{"formula": "In₀.₉₃₇₅Ga₀.₀₆₂₅As₀.₉₃₇₅Sb₀.₀₆₂₅/In₀.₃₁₂₅Al₀.₆₈₇₅As₀.₅Sb₀.₅ heterojunction on Zn₀.₃₇₅Cd₀.₆₂₅Te(001)", "xc": "ML-HSE06+SOC", "remark": "this method failed a lab check", "conduction band lineup (In₀.₃₁₂₅Al₀.₆₈₇₅As₀.₅Sb₀.₅ measured from In₀.₉₃₇₅Ga₀.₀₆₂₅As₀.₉₃₇₅Sb₀.₀₆₂₅) [eV]": 1.07}
{"formula": "Ge/Si₀.₆₅₆₂₅Ge₀.₂₅Sn₀.₀₉₃₇₅ heterojunction on Si₀.₇₅Ge₀.₂₅(001)", "xc": "ML-HSE06+SOC", "remark": "this method failed a lab check", "conduction band lineup (Si₀.₆₅₆₂₅Ge₀.₂₅Sn₀.₀₉₃₇₅ measured from Ge) [eV]": -0.32}